Surrogate-model predictions

estimated r²SCAN+rVV10 gives P4/mcc NbTe4(100) on I4/mcm Zr2Si(001) a W_sep of 2.93 J/m^2.
estimated r²SCAN+rVV10 gives CuAu(001) [P4/mmm] with a Cu₃Au(111) [Pm3̄m] overlayer a W_sep of 3.15 J/m^2.